Surrogate-model predictions

We ran ML-HSE06 on a nickel interstitial beside a hafnium vacancy in o-HfO2 (Pca21) (remark: shallow levels aren't counted) and found that its transition level above valence band (-1/-2) is 2.1 eV.
We ran surrogate HSE06 on a defect pair of barium replacing titanium and interstitial vanadium in rutile (TiO2) (remark: shallow levels aren't counted) and found that its trap level Et − Ev (-/2-) is 3.13 eV.
We ran ML-estimated HSE06 on Co at an interstitial site directly beside the Na_i defect in diamond cubic Si (remark: shallow levels aren't counted) and found that its +2/+1 charge-state transition energy above the VBM is 0.71 eV.
When substitutional C on the Ga site as a nearest neighbour of K at a site normally held by Ga in wurtzite GaN is calculated with ML-predicted HSE06 (remark: shallow levels aren't counted), the (+2/+1) level measured from the valence band maximum is 0.19 eV.
We ran ML-predicted HSE06 on the nearest-neighbour pair of Zn on the Zr sublattice and Cu at a site normally held by Zr in HfZrO4 (Pc) (an ordered alloy) (remark: shallow levels aren't counted) and found that its -1/-2 ionization level above the VBM is 1.34 eV.
We ran surrogate HSE06 on substitutional scandium on the boron sublattice paired with a carbon interstitial in bulk hexagonal BN (remark: shallow levels aren't counted) and found that its E(+2/+1) − E_VBM is 0.68 eV.
When the nearest-neighbour configuration of the B-on-Si substitution and the N-on-Si substitution in 3C-SiC is calculated with estimated HSE06 (remark: shallow levels aren't counted), the ε(+1/0) referenced to the valence band edge is 0.16 eV.
When the As_F-O_F pair in fluorite CaF2 is calculated with surrogate HSE06 (remark: shallow levels aren't counted), the 0/-1 charge-state transition energy above the VBM is 4.87 eV.